# Predictions of a model fitted to DFT for known or invented materials

When a holmium atom occupying a zinc lattice site (Ho_Zn) in Zn7MgO8 in Cm (at the chemical potential limit most favorable to the defect) is calculated with ML-r2SCAN with HSE06 band edges (remark: further charges may be stable), the formation energy with Fermi level in mid gap is -0.2 eV.

We ran an ML model of the study of a defect (r2SCAN, against HSE06's band edges) on magnesium in an interstitial position (Mg_i) in Al2AuAgO4 in P-6m2 (remark: further charges may be stable) and found that its defect's formation energy in mid-gap, under the growth that favours it is 6.1 eV.